# Machine-learning estimates for known or invented materials (not calculations)

ML-r2SCAN predicts that the (001) surface of ErFe2B2 (I4/mmm) has an electron work function of 2.35 eV.

ML-r2SCAN+rVV10 predicts that the (10-11) surface of Hf2N (R-3m) has an electron work function of 3.80 eV.

ML-r2SCAN predicts that the (101̄1) face of rhombohedral Ti₃CNb (R3̄, No. 148) has an electron work function of 3.57 eV.

ML-r2SCAN gives the (011) face of orthorhombic Dy₂Mo₃Ge₄ (Pnma, No. 62) an electron work function of 3.67 eV.

ML-r2SCAN predicts that the (111) face of orthorhombic Pd₃In₅ (Cmcm, No. 63) has an electron work function of 4.21 eV.

ML-r2SCAN gives the (110) face of tetragonal ThPtAl₆ (P4/mmm, No. 123) an electron work function of 4.09 eV.

ML-r2SCAN+rVV10 predicts that the (320) surface of Ba2Sr2InCuPd2 (Pna21) has an electron work function of 2.56 eV.

ML-r2SCAN gives the (10-13) surface of K3Cu2Sb36Ru13Au7 (P-3m1) an electron work function of 4.29 eV.